A fitted model's guesses for materials that may not exist.

Formula, Space group, System, Functional, E_vac − E_VBM [eV]
MgZn2V2O8, P-3, (01-11) surface plane, ML-DFT (r2SCAN), 7.70
K2NbSbO6, Fm-3m, (100) surface plane, ML-DFT (r2SCAN), 4.65
La6TeO12, R-3, (10-11) surface plane, ML-DFT (r2SCAN), 5.15
C3N4, P-3m1, (0001) surface plane, ML-DFT (r2SCAN), 7.66
Be2VN3, Cc, (110) surface plane, ML-r2SCAN+rVV10, 6.16
NaP, P212121, (101) surface plane, ML-r2SCAN+rVV10, 2.70
MgTiSiO5, C2/c, (11-1) surface plane, ML-DFT (r2SCAN), 7.36
Al2Ga4O9, R32, (10-11) surface plane, ML-DFT (r2SCAN), 7.25